Estimates for ideal, clean interfaces

P6/mmm YCo5(0001) on R-3m B13C2(0001) / ML-estimated r2SCAN+rVV10 / interfacial work of separation 4.2 J/m^2
Cu(100)/Ta2Si(211) stack / ML-estimated r2SCAN+rVV10 / interfacial work of separation 3.9 J/m^2
Au(110)/YGa2(10-11) stack / ML-estimated r2SCAN+rVV10 / interfacial work of separation 2.5 J/m^2
V3Ge(100)/NdSe(100) stack / ML-estimated r2SCAN+rVV10 / interfacial work of separation 2 J/m^2
AuSn(10-10)/SrRuO3(010) stack / ML-estimated r2SCAN+rVV10 / interfacial work of separation 1.4 J/m^2
Imm2 Cu2SnTe3(010) on I4/mcm W2B(211) / ML-estimated r2SCAN+rVV10 / interfacial work of separation 2.2 J/m^2
Ag(111) on Ga-terminated Ti2GaC(0001) / ML-estimated r2SCAN+rVV10 (remark: this method has passed no lab check, and failed one on pairs that react) / interfacial work of separation 2.1 J/m^2
I4/mmm VNi3(001) on P-62m Pd2Ge(10-10) / ML-estimated r2SCAN+rVV10 / interfacial work of separation 4.2 J/m^2